Estimates from a network trained on simulations for real and hypothetical materials (not calculations).

crystal; symmetry; system; method; remark; result
Ni(001)/BaSO₄(100); -; -; ML-r2SCAN+rVV10 with HSE06 band edges; -; Ec − EF at the interface 3.23 eV
SrY₂HfO₆; R3; strontium vacancy defect, in the growth that favours it most; ML-r2SCAN with HSE06 band edges; further charges may be stable; formation energy ΔEf with the Fermi level at the center of the bandgap 0.40 eV
magnesium metavanadate; C2/m; hafnium substituting for vanadium; an ML model of the study of a defect (r2SCAN, against HSE06's band edges); further charges may be stable; defect formation energy at mid-gap under the most favorable growth conditions 2.69 eV
amorphous Ga₅Ge₅₄Si₅Te₃₆ (at.%); -; -; ML-r2SCAN+D3; a learned potential made the glass; estimated Eg (without band tails) 1.11 eV
TiN(001)/β-silicon nitride-type Si₃N₄(0001); -; -; ML-r2SCAN+rVV10 with HSE06 band edges; -; Ec − EF at the interface 3.44 eV
4H-SiC–amorphous Ga₀.₆Hf₀.₄O₁.₇ interface; -; -; ML-r2SCAN with hybrid band edges; "a learned potential made the glass; this method failed a lab check"; CBO (insulator relative to the semiconductor) -0.08 eV
Na₂Lu₅C₂N₃; C222₁; neutral nitrogen vacancy defect, N-rich; ML-r²SCAN; -; formation enthalpy 4.05 eV
CaRhSi₄; C2/m; -; ML-r²SCAN; -; ħω_p 3.38 eV
Ra3Mo2O9; R-3c; -; ML-r²SCAN; -; B0 69 GPa
CsMg₄P₃; P4/mmm; -; ML-r2SCAN+rVV10; -; estimated band gap 1.69 eV
amorphous P71Ba29 oxide; -; -; ML-r2SCAN+rVV10; a learned potential made the glass; gravimetric density 3.57 g/cc
Ag₃VS₃; P1̄; -; ML-r²SCAN; -; electron band mass 4.2 m0
Cs₂PdTiO₄; Amm2; -; ML-HSE06; -; estimated band gap 3.32 eV
GaAs₁₋ₓSbₓ (x = 0.75)/Zn₀.₇₅Mg₀.₂₅S₀.₅₆₂₅Se₀.₄₃₇₅ heterostructure, (001) orientation, at the in-plane lattice constant of GaAs; -; -; ML-HSE06 + SOC; this method failed a lab check; barrier height for electrons going from the first layer to the second layer 0.05 eV
Zr₅Si₃ contact to 3C-SiC(001); -; -; ML-r2SCAN with HSE06 band edges; this method failed a lab check; Ec − EF at the interface 0.42 eV
fcc Pt(110)/fcc Au(100) interface; -; -; ML-r2SCAN+rVV10; this method failed a lab check; interface separation energy 3.23 J/m²
monoclinic calcium gallate; -; -; ML-r2SCANh; -; ε(0) 10.3
CoAl contact to InAlAs₂(110); -; -; ML-r²SCAN; -; interfacial energy per unit area (γ_int) 1.42 J/m²
PbTiO2; P2/m; -; ML-r2SCAN+U; -; G 32.9 GPa
In₀.₆₂₅Ga₀.₃₇₅As₀.₆₈₇₅P₀.₃₁₂₅/CdSe heterostructure, (001) orientation, at the in-plane lattice constant of Zn₀.₁₂₅Cd₀.₈₇₅Se; -; -; ML-HSE06 + SOC; this method failed a lab check; barrier height for holes going from the first layer to the second layer 0.75 eV
rhombohedral Bi(0001)/orthorhombic antiperovskite Ba₃GeO(010) interface; -; -; ML-r2SCAN+rVV10 with HSE06 band edges; this method failed a lab check; Ec − EF at the interface 0.54 eV
KNaIn2Ni2F12; P-1; -; ML-r2SCAN+U; -; electron band mass 0.61 m0
amorphous Zn₁₀Sb₃₂Se₅₈ (at.%); -; -; ML-r2SCAN+D3; a learned potential made the glass; estimated Eg (without band tails) 1.53 eV
MgNi₇C₃₂O₃₂; R3; -; ML-G0W0 with spin-orbit coupling; -; estimated band gap 3.64 eV